# Predictions of a model fitted to DFT (not first-principles results)

When Ba2Zr3RuF20 (P1) is calculated with ML-r2SCAN, the largest atomic moment is 1.22 μB.
When Ga1 Li1 Se4 Si1 (I-4) is calculated with ML-r2SCAN+rVV10 and r2SCAN, the largest thickness coupling k2 is 0.30 %.
We ran ML-r2SCAN+rVV10 on Ge1 I2 Pr2 (R-3m) and found that its electron mass (in the ab plane) is 0.238 m_e.
When MgIr2 on c-BN(110) is calculated with ML-r2SCAN with HSE06 band edges (remark: this method failed a lab check), the hole barrier is 3.06 eV.
When MgCd2ZnSe4 (I-4) is calculated with ML-r2SCAN+rVV10 and r2SCAN, the hole polaron binding is 33 meV.
When Au1 Ir1 S4 (P2/c) is calculated with ML-r2SCAN shifted to the HSE06 gap, the efficiency of an ideal solar cell 0.5 μm thick by direct absorption is 21.7 %.
We ran ML-r2SCAN+rVV10 on Al4 F10 (P2_1/c) and found that its electron density of states mass is 1.09 m_e.
We ran ML-r2SCAN on Zr2Zn16Al (R3m) and found that its density is 7.43 g/cm³.
When As3 Ge1 Os1 Rh1 (Pm) is calculated with ML-r2SCAN+rVV10, the Young's modulus is 260 GPa.
When S3 Sb1 Tl3 (R3m) is calculated with ML-r2SCAN+rVV10, the electron mass (in the ab plane) is 0.50 m_e.
When Ca2 Co2 Ni15 (R-3m) is calculated with ML-r2SCAN, the permittivity at 633 nm (ε2) is 22.0.
We ran ML-r2SCAN+rVV10 on Mg3Zn2Te5 (I-4m2) (at 300 K) and found that its frequency below which heat is carried (50%) is 31.9 cm-1.
We ran ML-r2SCAN with HSE06 band edges on an oxygen self-interstitial in Al2 Ca1 O4 (P2) (at the chemical potential limit most favorable to the defect) (remark: further charges may be stable) and found that its formation energy with Fermi level at valence band top (charge 0) is 2.45 eV.
We ran ML-r2SCAN+rVV10 with HSE06 band edges on strontium substituting for sulfur in As2 S3 (P-1) (remark: further charges may be stable) and found that its transition level below conduction band (+1/0) is 1.49 eV.
We ran ML-r2SCAN+rVV10 on La3Y2ThTe6 (C2/m) and found that its cohesive energy with spin-orbit coupling is 4.99 eV/atom.
We ran ML-r2SCAN on Ba2 Ge1 Li6 O10 Si2 (P-42_1m) and found that its elastic constant (C11) is 152 GPa.